Estimates for ideal, clean interfaces

We ran surrogate r2SCAN+rVV10 on Ca(111) bonded to M′-fergusonite-structured YTaO4(−111) (remark: this method failed a lab check: a work of adhesion's change between two substrates) and found that its W_sep is 1.11 J/m2.

When Sn(101) (I4_1/amd) deposited on Cu(110) (Fm-3m) is calculated with surrogate r2SCAN+rVV10, the W_sep is 2.25 J/m2.